Neural-network predictions for possibly hypothetical materials (not first-principles results):

[ML-r2SCAN with HSE06 band edges] O-terminated diamond (100) with a Zr3In overlayer (remark: this method failed a lab check): Schottky barrier to the conduction band = 3.2 eV
[ML-r2SCAN+U] CsGdMnO3 [P3_221, no. 154]: bulk modulus B = 67 GPa
[an ML model of a dielectric-dependent hybrid+SOC] CaTiO3/SrHf0.25Sn0.75O3 on PbTiO3(001) (remark: this method failed a lab check): ΔEv (CaTiO3 relative to SrHf0.25Sn0.75O3) = 0.8 eV
[ML-DFT (r2SCAN)] Te dissolved in Pd at 400 K: free energy change per solute atom on segregation from the bulk to grain boundaries = -0.6 eV
[ML-r2SCAN with HSE06 band edges] AlP (001) with a PdH overlayer (remark: this method failed a lab check): Schottky barrier to the conduction band = 0.8 eV
[ML-r2SCAN+rVV10] CuIn2Se3S [P4_1, no. 76]: formation enthalpy = -0.5 eV per atom
[ML-hybrid DFT (HSE06)] Y3ZrAg7Se6S4 [Imma]: estimated E_gap = 1.3 eV
[ML-RPBE] Y6FeO8 [I4/mmm], (112) surface: ΔE_OH* (RPBE) = -2.0 eV
[ML-r2SCAN+rVV10] Mn2In2Te5Br5 [Cm, no. 8]: bulk modulus B = 19 GPa
[ML-DFT (r2SCAN)] lithium monophosphide [P2_1/c, no. 14]: mh* = 0.7 m₀
[ML-r2SCAN+rVV10] glassy 38.7ZrO2–33.3SnO2–20.4ZnO–7.5In2O3 (mol%) (remark: a learned potential made the glass): Young's modulus E = 122 GPa
[an ML model of a dielectric-dependent hybrid+SOC] LaSc0.75In0.25O3–BaTiO3 heterointerface on YLuO3(001) (remark: this method failed a lab check): ΔEc (BaTiO3 relative to LaSc0.75In0.25O3) = -3.0 eV